Estimated by a model fitted to DFT

Pm-3m ErMg(110) on Pm-3m LiTl(100)
functional: estimated r2SCAN+rVV10
ideal work of separation: 1.74 J m-2

Fm-3m YB12(111) on Pnma BaI2(001)
functional: estimated r2SCAN+rVV10
remark: this method failed a lab check: work of separation
ideal work of separation: 0.43 J m-2

copper(111) on top of Sn-terminated calcium stannate (010)
functional: estimated r2SCAN+rVV10
remark: this method failed a lab check: a work of adhesion's change between two substrates
ideal work of separation: 1.6 J m-2

indium monoselenide (0001) [P6_3/mmc]/hexagonal thallium indium disulfide (0001) interface
functional: estimated r2SCAN+rVV10
ideal work of separation: 0.24 J m-2

bcc molybdenum(100)/orthorhombic magnesium dititanate (110) interface
functional: estimated r2SCAN+rVV10
remark: this method failed a lab check: work of separation
ideal work of separation: 2.07 J m-2

thallium(0001) on top of beryllium oxide (10−10)
functional: estimated r2SCAN+rVV10
remark: this method failed a lab check: a work of adhesion's change between two substrates
ideal work of separation: 0.45 J m-2

P63/mmc Tm(10-10) on Pm-3n V3Sn(100)
functional: estimated r2SCAN+rVV10
ideal work of separation: 3.04 J m-2

Pm-3m FeRh(110) on P3221 SiO2(10-10)
functional: estimated r2SCAN+rVV10
remark: this method failed a lab check: work of separation
ideal work of separation: 2.62 J m-2

CsCl-type NdHg(111)/orthorhombic Na2PtO2(001) interface
functional: estimated r2SCAN+rVV10
remark: this method failed a lab check: work of separation
ideal work of separation: 1.06 J m-2

orthorhombic antimony selenide (101)/cubic calcium sulfide (100) interface
functional: estimated r2SCAN+rVV10
ideal work of separation: 0.34 J m-2

fcc lead(111)/trigonal Hf2N2S(01-11) interface
functional: estimated r2SCAN+rVV10
remark: this method failed a lab check: work of separation
ideal work of separation: 0.59 J m-2

orthorhombic dicobalt silicide (001)/tetragonal hafnium dihydride (101) interface
functional: estimated r2SCAN+rVV10
ideal work of separation: 3.04 J m-2

D022 NbGa3(101)/orthorhombic molybdenum trioxide (100) interface
functional: estimated r2SCAN+rVV10
remark: this method failed a lab check: work of separation
ideal work of separation: 1.5 J m-2

lithium(110) on top of YB-terminated yttrium diboride (11−21)
functional: estimated r2SCAN+rVV10
remark: this method has passed no lab check, and failed one on pairs that react
ideal work of separation: 1.76 J m-2

rock-salt protactinium nitride (100)/hexagonal Pt2Ge(10-10) interface
functional: estimated r2SCAN+rVV10
ideal work of separation: 3.48 J m-2

P-3m1 CaMg2Sb2(0001) on C2/c Nb2O5(100)
functional: estimated r2SCAN+rVV10
ideal work of separation: 0.9 J m-2